Rough figures, taken from calculations and perturbed at random.

Our approximate PBE0 estimate of the E_bind (> 0 is attractive) for C(O)⁺⁴ + Nb(Hf)⁺¹ → (C(O)–Nb(Hf))⁺⁵ for a complex of C at the O position and Nb at the Hf position in monoclinic HfO2 (remark: C_O–Nb_Hf(+5) may not be converged) is about -0.37 eV.
The E_bind (> 0 is attractive) for Fermi energy at mid-gap for a complex of La at the Hf position and N at the O position in monoclinic HfO2, according to approximate HSE06, is about -0.2 eV.
Approximate HSE06 puts the E_bind (> 0 is attractive) for Hf(Al)⁻¹ + Si(Al)⁻¹ → (Hf(Al)–Si(Al))⁻² for Hf on Al's site next to Si on Al's site in wurtzite AlN (P63mc) (remark: the host may rearrange around Hf_Al–Si_Al(-2)) at about 1.67 eV.
For a complex of C at the N position and Ca at the Al position in wurtzite AlN, the E_bind (> 0 is attractive) for C(N)⁰ + Ca(Al)⁻¹ → (C(N)–Ca(Al))⁻¹ at the approximate r2SCAN level of theory is 0.76 eV.
In the approximate PBE0 description of a complex of Al at the Sc position and a vacancy on the O sublattice in cubic Sc2O3 (Ia-3), the E_bind (> 0 is attractive) for Al(Sc)⁰ + V(O)⁺² → (Al(Sc)–V(O))⁺² is 0.71 eV.
Modelling a complex of Zn at the In position and a vacancy on the In sublattice in ZB InP (remark: Zn_In–v_In can rearrange into a lower defect; v_In can rearrange into a lower defect) with approximate HSE06, one finds that the E_bind (> 0 is attractive) for Fermi energy at the conduction band edge is -0.94 eV.
The approximate HSE06 data give the E_bind (> 0 is attractive) for Ta(Hf)⁻² + H(i)⁻¹ → (Ta(Hf)–H(i))⁻³ for a complex of Ta at the Hf position and interstitial H in HfZrO4 (Pc, long-range-ordered alloy) (remark: some electrons of Ta_Hf–H_i(-3) may be the host's own) as about 0.32 eV.
Property: E_bind (> 0 is attractive) for Ga(Cd)⁺¹ + V(Te)⁰ → (Ga(Cd)–V(Te))⁺¹; system: Ga on Cd's site next to a vacancy of Te in zinc-blende CdTe (F-43m); approximate HSE06 value: about 0.63 eV.
The E_bind (> 0 is attractive) for Si(Hf)⁻² + W(Hf)⁻¹ + e⁻ → (Si(Hf)–W(Hf))⁻⁴ for a complex of Si at the Hf position and W at the Hf position in monoclinic HfO2 (P2_1/c) (remark: some electrons of Si_Hf(-2) may be the host's own), according to approximate HSE06, is about -0.25 eV.
Here the E_bind (> 0 is attractive) for Hf(Zr)⁰ + Hf(Zr)⁰ → (Hf(Zr)–Hf(Zr))⁰ for a complex of Hf at the Zr position and Hf at the Zr position in monoclinic ZrO2 is given by approximate HSE06 as about -0.45 eV.
Here the E_bind (> 0 is attractive) for Mg(Si)⁻¹ + V(O)⁺² → (Mg(Si)–V(O))⁺¹ for Mg on Si's site next to a vacancy of O in α-quartz SiO2 (P3221) is given by approximate r2SCAN as about 3.8 eV.
For a complex of C at the N position and Si at the Ga position in alpha-GaN, the E_bind (> 0 is attractive) for Fermi energy at mid-gap expected from approximate HSE06 is about 0.8 eV.
For a complex of Y at the Zr position and Y at the Zr position in HfZrO4 (Pc, long-range-ordered alloy), we find the approximate HSE06 E_bind (> 0 is attractive) for Fermi energy at the conduction band edge to be about -0.1 eV.
Result for a complex of a vacancy and interstitial O in Si-I, approximate HSE06 level, E_bind (> 0 is attractive) for V(Si)⁺¹ + O(i)⁰ → (V(Si)–O(i))⁺¹: about 1.8 eV.
The approximate HSE06 data give the E_bind (> 0 is attractive) for Mg(Si)⁻¹ + N(C)⁺¹ → (Mg(Si)–N(C))⁰ for Mg on Si's site next to N on C's site in 4H-SiC (P63mc) as 1.39 eV.
For O on As's site next to Te on As's site in zinc-blende AlAs (F-43m), the approximate HSE06 E_bind (> 0 is attractive) for Fermi energy at the valence band edge is 0.1 eV.
Our approximate HSE06 estimate of the E_bind (> 0 is attractive) for Ta(Hf)⁺¹ + Y(Hf)⁻¹ → (Ta(Hf)–Y(Hf))⁰ for a complex of Ta at the Hf position and Y at the Hf position in HfO2 (Pca2_1) is about -0.15 eV.
